{"formula": "Ti3NbC4", "sg": "Cmmm", "xc": "ML-r²SCAN", "elastic constant C13 [GPa]": 148}
{"formula": "Sr4ZnIn3", "sg": "P4/mmm", "xc": "ML-r²SCAN", "elastic constant C13 [GPa]": 23}
{"formula": "Ca1 P5 Zr4", "sg": "Pmn2_1", "xc": "ML-r2SCAN+rVV10", "elastic constant C13 [GPa]": 70}
{"formula": "Ag3 Fe1 Ga4 Sr2", "sg": "P-4m2", "xc": "ML-r²SCAN", "elastic constant C13 [GPa]": 57}
{"formula": "Ir10 Sb3", "sg": "P6_3/m", "xc": "ML-r²SCAN", "elastic constant C13 [GPa]": 187}
{"formula": "Ag1 Ho1 O8 W2", "sg": "P2/c", "xc": "ML-r²SCAN", "elastic constant C13 [GPa]": 91}
{"formula": "Ag11 Al6 Ba1 La3", "sg": "I4/mmm", "xc": "ML-r²SCAN", "elastic constant C13 [GPa]": 53}
{"formula": "Bi1 K2 Sn1", "sg": "Pbcm", "xc": "ML-r²SCAN", "elastic constant C13 [GPa]": 10}